{"compound": "ScLa3O6", "space_group": "Cmc2_1", "method": "ML-r2SCAN", "hole mass [m_e]": 4}
{"compound": "Cr3Zn2O8", "space_group": "P6_3mc", "method": "ML-r²SCAN+U, without spin-orbit coupling, averaged at 300 K, over all directions", "mean hole mass [mₑ]": 5}
{"compound": "TlKSiTe2Se", "space_group": "C2/m", "method": "ML-r²SCAN+rVV10", "hole mass [m_e]": 0.8}
{"compound": "olivine-type Ca2GeS4", "method": "ML-r2SCAN", "hole mass [m_e]": 1.8}
{"compound": "Mg9LaLi3As8", "space_group": "P1", "method": "ML-r²SCAN+rVV10", "hole mass [m_e]": 0.8}
{"compound": "S13H5F5Ga2", "space_group": "P2_1", "method": "ML-r²SCAN+rVV10", "hole mass [m_e]": 5}
{"compound": "CaTi2BiRhO8", "space_group": "P-3", "method": "ML-r2SCAN", "hole mass [m_e]": 5}
{"compound": "Li2OsBr6", "space_group": "P-1", "method": "ML-r²SCAN+rVV10", "hole mass [m_e]": 3}
{"compound": "SnBi4O7", "space_group": "P-3m1", "method": "ML-r²SCAN+rVV10", "hole mass [m_e]": 1.4}
{"compound": "Fe2Sc3YGd2O12", "space_group": "Cc", "method": "ML-r²SCAN+U", "hole mass [m_e]": 5}
{"compound": "Cd2HgZnS4", "space_group": "I-42m", "method": "ML-r²SCAN+rVV10", "hole mass [m_e]": 0.8}
{"compound": "VAlGa14O24", "space_group": "P1", "method": "ML-r2SCAN", "hole mass [m_e]": 30}
{"compound": "SrAl2TiN4", "space_group": "Cmcm", "method": "ML-r2SCAN", "hole mass [m_e]": 1.2}
{"compound": "Cs3AsS3", "space_group": "P2_13", "method": "ML-r²SCAN+rVV10", "hole mass [m_e]": 17}
{"compound": "Pd2NiLu3K2Se10", "space_group": "P2_1/c", "method": "ML-r2SCAN", "hole mass [m_e]": 2.3}
{"compound": "SiTeO", "space_group": "P21/c", "method": "ML-r²SCAN+rVV10", "hole mass [m_e]": 1.0}
{"compound": "C16H17ClO4", "space_group": "P-1", "method": "ML-r²SCAN+rVV10", "hole mass [m_e]": 12}
{"compound": "BaGeV2O8", "space_group": "P-3", "method": "ML-r²SCAN+U", "hole mass [m_e]": 3}
{"compound": "AlFe3F12", "space_group": "C2", "method": "ML-r²SCAN+U", "hole mass [m_e]": 9}
{"compound": "ThNaF5", "space_group": "I4_1/a", "method": "ML-r2SCAN", "hole mass [m_e]": 6}
{"compound": "Li24H34O6", "space_group": "C2", "method": "ML-r²SCAN+rVV10", "hole mass [m_e]": 6}
{"compound": "Al17S21As3", "space_group": "P1", "method": "ML-r2SCAN", "hole mass [m_e]": 3.2}
{"compound": "LiGaSeS", "space_group": "P21/m", "method": "ML-r2SCAN", "hole mass [m_e]": 0.9}
{"compound": "AgAcAsPO6", "space_group": "P1", "method": "ML-r²SCAN+rVV10", "hole mass [m_e]": 4}